Predictions of a model fitted to DFT for possibly hypothetical materials (not calculations).

Crystal, Symmetry, Case, Functional, IP [eV]
C8H14INO2Si (20-1) surface, P21, from the bulk band edges, ML-HSE06 hybrid DFT, 5.95